Please note that all values here are machine-learned estimates of the indicated method's results, not actual calculations or measurements. Some random noise has been added.

The surrogate HSE06 functional places the defect-pair binding energy (all species neutral, positive for attraction) for one Co atom in place of a host Mo atom with Ta at an interstitial site as its nearest neighbour in bulk 2H-MoS2 at 4.46 eV.
The surrogate r2SCAN data give the segregation energy per dopant atom for Bi occupying one Si site located at the SiGe(001)/MoIr3 (relaxed from COD 1523680) boundary (remark: an idealized interface) as -1.18 eV.
The short answer is that the surrogate HSE06 binding energy (energy released when two neutral defects form a neutral pair) for an interstitial Au atom with a single H interstitial as its nearest neighbour in AlN (P63mc) is 2.7 eV.
The surrogate r2SCAN functional places the minimum segregation energy (interface minus semiconductor interior, at the most favourable site) for the Au interstitial at the interface that Si(111) forms with ScRu (relaxed from COD 1523180) (remark: an idealized interface) at -2.4 eV.
Entry for an empty S lattice site paired with the Bi-on-W substitution at nearest-neighbour distance in WS2 (P63/mmc): surrogate HSE06 pair binding strength (energy by which the neutral pair lies below its separate neutral constituents) = about 1.7 eV.
According to surrogate r2SCAN, the segregation energy (energy change on moving the dopant from inside the semiconductor to its most stable interface site) for an interface between amorphous Ti0.6Zn0.4O1.6 and SiGe(001) containing substitutional Sn (remark: an idealized interface; a learned potential made the glass) equals -0.25 eV.
